WTe2 (R3m, No. 160), Nb incorporated on the W sublattice (Nb_W)
functional: ML-r2SCAN+rVV10 with HSE06 band edges
remark: further charges may be stable
transition level above valence band (0/-1): 0.1 eV

K2NaIrCl6 (I4/m), Na vacancy
functional: ML-r2SCAN+rVV10 with HSE06 band edges
remark: further charges may be stable
transition level above valence band (0/-1): 1.1 eV